Surrogate-model predictions

ML-predicted r²SCAN+rVV10 gives P$\bar{6}$m2 WC(10$\bar{1}$0) covered by P2$_1$/c Pd$_7$Se$_2$(10$\bar{1}$) an interfacial work of separation of 2.73 J/m2.